{"compound": "Li3TaF8", "space_group": "C2/c", "method": "ML-r2SCAN", "valence-band hole effective mass [m₀]": 11.2}